Estimates for ideal, clean interfaces

We ran ML-predicted r2SCAN+rVV10 on a film of marcasite-type OsSb₂ (101) on tetragonal HgCdTe₂ (001) [zincblende (100)] and found that its ideal work of separation (W_sep) is 0.92 J m-2.

When P3121 Te(10-10) on P3121 GeO2(10-11) is calculated with ML-predicted r2SCAN+rVV10, the ideal work of separation (W_sep) is 0.6 J m-2.

We ran ML-predicted r2SCAN+rVV10 on P-6m2 WC(10-10) on Pm-3m YB6(111) and found that its ideal work of separation (W_sep) is 3.38 J m-2.

We ran ML-predicted r2SCAN+rVV10 on a film of monoclinic TaS₃ (101̄) on orthorhombic Y₄C₅ (010) and found that its ideal work of separation (W_sep) is 1.96 J m-2.

When a film of orthorhombic PtSi (100) on trigonal La₂O₂Se (0001) is calculated with ML-predicted r2SCAN+rVV10 (remark: this method failed a lab check: work of separation), the ideal work of separation (W_sep) is 1.82 J m-2.

We ran ML-predicted r2SCAN+rVV10 on a film of hexagonal Ho (101̄1) on orthorhombic Ba₂ZnAs₂ (010) (remark: this method failed a lab check: work of separation) and found that its ideal work of separation (W_sep) is 1.14 J m-2.

We ran ML-predicted r2SCAN+rVV10 on a film of tetragonal Ni₂B (211) on fcc Pt (110) and found that its ideal work of separation (W_sep) is 4.18 J m-2.

We ran ML-predicted r2SCAN+rVV10 on a film of cubic Mo₃Si (110) on cubic HfO₂ (110) (remark: this method failed a lab check: work of separation) and found that its ideal work of separation (W_sep) is 2.21 J m-2.

We ran ML-predicted r2SCAN+rVV10 on Pm-3m SrTl(110) on P63/mmc LaSeF(10-12) (remark: this method failed a lab check: work of separation) and found that its ideal work of separation (W_sep) is 1.39 J m-2.

We ran ML-predicted r2SCAN+rVV10 on a film of fcc Ni (111) on orthorhombic Ag₃Sn (001) and found that its ideal work of separation (W_sep) is 2.62 J m-2.

We ran ML-predicted r2SCAN+rVV10 on a film of tetragonal TiAl (001) on rhombohedral Bi₂GeTe₄ (0001) (remark: this method failed a lab check: work of separation) and found that its ideal work of separation (W_sep) is 2.55 J m-2.

We ran ML-predicted r2SCAN+rVV10 on P4/mmm TiAl(110) on Fdd2 Au2O3(110) (remark: this method failed a lab check: work of separation) and found that its ideal work of separation (W_sep) is 8.02 J m-2.